Ta49Mg11Si12 (#89), neutral vacant Ta site (VTa), Ta-rich growth conditions by ML-DFT (r2SCAN) → E_f 0.2 eV
Y2OSe2 (#72), neutral vacant Y site (VY), Y-rich growth conditions by ML-DFT (r2SCAN) → E_f 8.6 eV
Nb8In8Ga7Sn (#139), neutral vacant Ga site (VGa), Ga-rich growth conditions by ML-DFT (r2SCAN) → E_f 1.7 eV
Sr2Pt3CuGa4 (#115), neutral vacant Cu site (VCu), Cu-rich growth conditions by ML-DFT (r2SCAN) → E_f 0.6 eV
SrCaSn (#62), neutral vacant Sr site (VSr), Sr-rich growth conditions by ML-DFT (r2SCAN) → E_f 2.7 eV
Ba3SrZr4O12 (#107), neutral vacant Zr site (VZr), Zr-rich growth conditions by ML-DFT (r2SCAN) → E_f 15.7 eV
La6Zn2Te12Pb (P21), neutral Te vacancy, Te-rich by ML-r2SCAN+rVV10 → E_f 2.2 eV
Be7HgPo6Te2 (#5), neutral vacant Te site (VTe), Te-rich growth conditions by ML-r2SCAN+rVV10 → E_f 2.9 eV